compound; symmetry; system; theory; remark; formation energy with Fermi level at valence band top (charge -1) [eV]
monoclinic Ba2ZnO3; C2/c, No. 15; chromium substitutional on zinc, at the chemical potential limit most favorable to the defect; ML-r2SCAN with HSE06 band edges; further charges may be stable; 5.08
orthorhombic Rb5Nb2O4Br9; Immm, No. 71; bromine vacancy, at the chemical potential limit most favorable to the defect; ML-r2SCAN+rVV10 with HSE06 band edges; further charges may be stable; 4.27
monoclinic Sr2Y2O5; C2/m, No. 12; hydrogen interstitial, at the chemical potential limit most favorable to the defect; ML-r2SCAN with HSE06 band edges; further charges may be stable; 4.91
cubic NbRuSb; F-43m, No. 216; carbon substitutional on antimony, at the chemical potential limit most favorable to the defect; ML-r2SCAN with HSE06 band edges; further charges may be stable; 6.14
monoclinic Sr2GeAs2; P2_1/c, No. 14; arsenic vacancy, at the chemical potential limit most favorable to the defect; ML-r2SCAN+rVV10 with HSE06 band edges; further charges may be stable; 1.84
CdSe; F-43m; F on Se's site, in the growth that favours it most; ML-r2SCAN+rVV10 with HSE06 band edges; further charges may be stable; 3.08
Ga4Sb3As; P-43m; Ge on Sb's site, in the growth that favours it most; ML-r2SCAN+rVV10 with HSE06 band edges; further charges may be stable; 0.41
orthorhombic Ge3HgSe4; Pmn2_1, No. 31; selenium-on-mercury antisite, at the chemical potential limit most favorable to the defect; ML-r2SCAN+rVV10 with HSE06 band edges; further charges may be stable; 1.86
orthorhombic Cu2CdGeSe2S2; Fmm2, No. 42; hydrogen interstitial, at the chemical potential limit most favorable to the defect; ML-r2SCAN with HSE06 band edges; further charges may be stable; 3.13
monoclinic InAl2As3; Cc, No. 9; tin substitutional on indium, at the chemical potential limit most favorable to the defect; ML-r2SCAN+rVV10 with HSE06 band edges; further charges may be stable; 3.06
YNbO4; P2/c; interstitial Y, in the growth that favours it most; ML-r2SCAN with HSE06 band edges; further charges may be stable; 10.33
monoclinic Cs6BiTe3PS16; P2_1/c, No. 14; lead substitutional on bismuth, at the chemical potential limit most favorable to the defect; ML-r2SCAN+rVV10 with HSE06 band edges; further charges may be stable; 1.29